Machine-learning estimates, not calculations

{"formula": "rock-salt MgO", "case": "nearest-neighbor pair of an extra, interstitial Mg atom and a C_O substitution", "xc": "surrogate HSE06", "fixed-charge binding energy for C_O(+2) + Mg_i(+2) → C_O–Mg_i(+4) [eV]": -0.81}
{"formula": "B4 ZnO", "case": "Be_Zn-Zn_i pair", "xc": "ML-predicted HSE06", "binding energy, neutral complex from neutral partners [eV]": 0.86}
{"formula": "4H-SiC", "case": "O_Si substitutional defect with Sb occupying one C site as its nearest neighbour", "xc": "ML-estimated HSE06", "energy released by the reaction O_Si(+1) + Sb_C(+1) → O_Si–Sb_C(+2) [eV]": 1.38}
{"formula": "α-SnO", "sg": "P4/nmm", "case": "K on Sn's site next to interstitial Cu", "xc": "surrogate HSE06", "binding energy (positive if they attract) (Fermi level at the conduction band's bottom) [eV]": 0.36}
{"formula": "zinc-blende CdTe", "sg": "F-43m", "case": "complex of substitutional C on the Cd site and a single Na interstitial at nearest-neighbour separation", "xc": "ML-estimated HSE06", "neutral-state association energy [eV]": 0.39}
{"formula": "monoclinic ZrO2", "case": "Ba on Zr's site next to Li on Zr's site", "xc": "ML-HSE06", "binding energy (positive if they attract) (Fermi level at mid-gap) [eV]": -0.26}
{"formula": "monoclinic HfO2", "case": "complex of a C atom occupying an O site and a P atom occupying a Hf site", "xc": "ML-predicted HSE06", "neutral binding energy [eV]": 3.72}
{"formula": "β-Si3N4", "case": "Sr substituting for Si adjacent to Fe substituting for Si", "xc": "surrogate HSE06", "binding energy (positive if they attract) (Fermi level at mid-gap) [eV]": -0.61}
{"formula": "CuAu-I ordered InGaAs2", "sg": "P-4m2", "case": "nearest-neighbor pair of Re on the Ga site and a La atom occupying an In site, an ordered alloy", "xc": "ML-predicted HSE06", "energy lowering upon pairing, La_In(0) + Re_Ga(0) → La_In–Re_Ga(0) [eV]": 0.11}
{"formula": "zinc-blende SiGe", "sg": "F-43m", "case": "arsenic at a silicon site paired with gold on the germanium site, an ordered alloy", "xc": "ML-estimated HSE06", "defect-pair binding energy for As_Si(+1) + Au_Ge(0) → As_Si–Au_Ge(+1) [eV]": 0.44}
{"formula": "wurtzite AlN", "case": "Hf substituting for Al immediately neighbouring one Li atom in an interstitial position", "xc": "surrogate HSE06", "energy released by the reaction Hf_Al(+1) + Li_i(+1) → Hf_Al–Li_i(+2) [eV]": -0.43}
{"formula": "theta-Al2O3", "sg": "C2/m", "case": "O vacancy paired with substitutional Y on the Al site at nearest-neighbour distance", "xc": "ML-HSE06", "complex binding energy with E_F at mid-gap [eV]": 0.77}
{"formula": "α-quartz SiO2", "case": "V_Si-K_i pair", "xc": "surrogate HSE06", "binding energy of the neutral pair [eV]": 6.55}
{"formula": "InGaZnO4", "sg": "P2/m", "case": "P on O's site next to Se on O's site, an ordered alloy", "xc": "ML-estimated HSE06", "binding energy (Fermi level at the valence band's top) [eV]": -1.53}
{"formula": "bulk 2H-WS2", "case": "single Zr atom replacing W and a single Ta atom replacing W on neighbouring sites", "xc": "ML-HSE06", "reaction energy gain for Ta_W(-1) + Zr_W(0) → Ta_W–Zr_W(-1) [eV]": -0.05}
{"formula": "diamond", "case": "B_C-Co_i complex", "xc": "estimated HSE06", "pair binding energy at total charge 0 [eV]": 1.43}
{"formula": "HfZrO4", "sg": "Pc", "case": "scandium on the hafnium site next to an oxygen atom at an interstitial site, an ordered alloy", "xc": "ML-estimated HSE06", "binding energy (positive if they attract) (Sc_Hf(-1) + O_i(+2) → Sc_Hf–O_i(+1)) [eV]": 0.82}
{"formula": "zinc-blende InP", "sg": "F-43m", "case": "F atom occupying a P site next to substitutional Zr on the In sublattice", "xc": "ML-predicted HSE06", "binding energy of the pair in charge state +1 [eV]": 0.53}
{"formula": "bixbyite In2O3", "case": "Cd substituting for In immediately neighbouring an interstitial H atom", "xc": "ML-HSE06", "binding energy for E_F pinned at mid-gap [eV]": 0.73}
{"formula": "diamond-cubic Ge", "sg": "Fd-3m", "case": "single Be interstitial directly beside a single Bi atom replacing Ge", "xc": "estimated HSE06", "charge-conserving binding energy for Bi_Ge(+1) + Be_i(0) → Bi_Ge–Be_i(+1) [eV]": 0.44}
{"formula": "h-BN", "sg": "P63/mmc", "case": "first-neighbour pair formed by one P atom in place of a host B atom and interstitial F", "xc": "estimated HSE06", "binding energy, neutral complex from neutral partners [eV]": 4.14}
{"formula": "tetragonal SrTiO3", "case": "P_O-Te_O complex", "xc": "ML-estimated HSE06", "binding energy evaluated at the host's own trapped hole's level [eV]": -3.4}
{"formula": "hexagonal La2O3", "case": "In on La's site next to interstitial C", "xc": "ML-HSE06", "complex binding energy for total charge -4 [eV]": 0.23}
{"formula": "wurtzite GaN", "sg": "P63mc", "case": "K interstitial in the first coordination shell of interstitial Ga", "xc": "surrogate HSE06", "energy gain upon Ga_i(+1) + K_i(+1) → Ga_i–K_i(+2) [eV]": -0.15}
{"formula": "diamond cubic Si", "sg": "Fd-3m", "case": "complex of a Cu atom at an interstitial site and a Cu_i interstitial", "xc": "ML-predicted HSE06", "binding energy with the Fermi level at the valence band's top [eV]": -0.21}
{"formula": "hafnon, HfSiO4", "case": "1NN complex of Te on the O sublattice with Sn at a site normally held by Si", "xc": "ML-estimated HSE06", "fixed-charge binding energy (q = +4) [eV]": 1.04}
{"formula": "quartz-type GeO2", "case": "nearest-neighbor pair of interstitial manganese and an Al_Ge substitution", "xc": "surrogate HSE06", "energy lowering upon pairing, Al_Ge(-1) + Mn_i(+2) → Al_Ge–Mn_i(+1) [eV]": 2.27}
{"formula": "cubic Sc2O3", "sg": "Ia-3", "case": "single N atom replacing O directly beside F at a site normally held by O", "xc": "surrogate HSE06", "binding energy associated with F_O(+1) + N_O(-1) → F_O–N_O(0) [eV]": 0.38}
{"formula": "zinc-blende GaAs", "case": "In on Ga's site next to Si on Ga's site", "xc": "ML-estimated HSE06", "complex binding energy with E_F at mid-gap [eV]": 0.02}